These calculated values have been blurred a little, so none is exact.

For the N_O-O_N complex in N2OSi2 (Cmc21), the approximate PBE0 binding energy E_b for (N_O–O_N)⁻² from N_O⁻¹ + O_N⁻¹ (energy cost of separating the pair) is 0.34 eV.
For titanium-vacancy-assisted migration of titanium-site chromium in hcp Ti, approximate r2SCAN gives the maximum saddle-point energy of jumps in which the solute moves as about 0.88 eV.
We consider S incorporated on the Sb sublattice at the InAs-on-GaSb(001) interface (1.33×10¹⁴ atoms/cm²), for which the approximate r2SCAN impurity segregation energy (interface minus bulk GaSb) is -0.31 eV.
According to approximate HSE06 + spin-orbit coupling, the conduction band discontinuity ΔE_c (positive if higher in GaAs) for the In0.25Ga0.75As0.375P0.625/GaAs heterojunction, coherently strained to (001)-oriented GaAs equals -0.32 eV.
Approximate HSE06 (0/+1) charge transition level below the CBM for Re on Mo's site next to a vacancy of S in 2H-MoS2 (P63/mmc): 1.63 eV.
Q: What is the approximate HSE06 (0 0 1) in-plane migration barrier for Ta migration by the interstitial mechanism in La2O3 (P-3m1, hexagonal, charge +5)? A: about 2.26 eV.
Our approximate r2SCAN estimate of the relative energy (As site in bulk-like In0.25Ga0.75As vs. main interface site) for O in place of As at the interface of In0.25Ga0.75As on GaAs(001) (1.56×10¹⁴ per cm²) is -0.03 eV.
The table lists the approximate PBE0 binding energy E_b for (Al_Si–B_Si)⁺¹ from Al_Si⁰ + B_Si⁺¹ (energy cost of separating the pair) for Al on Si's site next to B on Si's site in α-quartz SiO2 (P3221) (remark: the host may rearrange around Al_Si–B_Si(+1)) as 1.5 eV.
For nickel-vacancy-assisted migration of nickel-site copper in fcc Ni, the E_a for diffusion expected from approximate r2SCAN is 2.4 eV.
If approximate PBE0 is used for the Al_Hf-La_Hf complex in ferroelectric orthorhombic HfO2 (remark: the host may rearrange around Al_Hf–La_Hf(0)), the resulting binding energy E_b for (Al_Hf–La_Hf)⁰ from Al_Hf⁰ + La_Hf⁰ (energy cost of separating the pair) is about 1.30 eV.
